Note: every value here is a machine-learned estimate of the named method's result; none was calculated or measured. Some random noise has been added.

Estimated HSE06 predicts the neutral binding energy (referenced to the two isolated neutral defects, positive if pairing is favoured) for the La_Ge substitutional defect and the Sc_i defect in adjacent positions in the SiGe, ordered as zinc blende (the real alloy is random) lattice to be 2.3 eV.
The estimated HSE06 prediction for the complex binding energy (sum of the two neutral formation energies minus that of the neutral pair) of silicon with Co occupying one Si site sitting right next to the Hf_i defect is about 2.4 eV.
This section concerns substitutional Sb on the Si site next to S substituting for Ge in SiGe, ordered as zinc blende (the real alloy is random), whose neutral binding energy (referenced to the two isolated neutral defects, positive if pairing is favoured) in estimated HSE06 is 1.26 eV.
The estimated HSE06 value of the binding energy (drop in energy from two distant neutral defects to one neutral pair) for Ge on a host lattice site directly beside Pd on the Si sublattice in Si (Fd-3m) is 0.1 eV.
Method: estimated HSE06; property: neutral-state binding energy; structure: the In_Si substitutional defect immediately neighbouring an extra Hf atom between lattice sites in Si (Fd-3m); value: about 1.57 eV.
Entry for Ca at a site normally held by Ge with the As_Ge substitutional defect as its nearest neighbour in SiGe: estimated HSE06 binding energy (neutral pair relative to its separate neutral parts, positive if bound) = 1.0 eV.
